Values estimated by a neural network for real and hypothetical materials (not first-principles results):

Calculations on CdPd2Ac (space group #225) with ML-r2SCAN meta-GGA yield a formation energy of -0.62 eV per atom. With ML-r2SCAN meta-GGA, we obtain for Ti4GaSi2PtS3 (space group #166) a formation energy of -1.08 eV per atom. Calculations on Zr12Si3Ir7Ru2 (space group #124) with ML-r2SCAN meta-GGA yield a formation energy of -0.90 eV per atom. Calculations on GaPd2Al3 (space group P-3m1) with ML-r2SCAN meta-GGA yield a formation energy of -0.59 eV per atom.